Estimated by a model fitted to DFT

{"formula": "NbAu2(10-10) (P6/mmm) grown on Co(111) (Fm-3m)", "xc": "estimated r²SCAN+rVV10", "interfacial work of separation [J m⁻²]": 4.66}
{"formula": "Fm-3m HgPo(110) on C2221 Y3TaO7(100)", "xc": "estimated r²SCAN+rVV10", "remark": "this method failed a lab check: work of separation", "interfacial work of separation [J m⁻²]": 0.69}
{"formula": "Imm2 Cu2SnTe3(101) on Fm-3m Rh(110)", "xc": "estimated r²SCAN+rVV10", "interfacial work of separation [J m⁻²]": 3.02}
{"formula": "Pt(001)/LaAlO3(10−14) interface", "xc": "estimated r²SCAN+rVV10", "remark": "this method failed a lab check: a work of adhesion's change between two substrates", "interfacial work of separation [J m⁻²]": 1.56}
{"formula": "ScRh3(111) (Pm-3m) grown on HfSe2(0001) (P-3m1)", "xc": "estimated r²SCAN+rVV10", "remark": "this method failed a lab check: work of separation", "interfacial work of separation [J m⁻²]": 1.46}
{"formula": "VNi3(001) (I4/mmm) grown on BaTiF6(01-12) (R-3m)", "xc": "estimated r²SCAN+rVV10", "remark": "this method failed a lab check: work of separation", "interfacial work of separation [J m⁻²]": 1.05}
{"formula": "CoGe(100) (C2/m) grown on SrH2(100) (Pnma)", "xc": "estimated r²SCAN+rVV10", "remark": "this method failed a lab check: work of separation", "interfacial work of separation [J m⁻²]": 1.43}
{"formula": "MgWO4(110) (P2/c) grown on SrZrN2(10-14) (R-3m)", "xc": "estimated r²SCAN+rVV10", "interfacial work of separation [J m⁻²]": 1.19}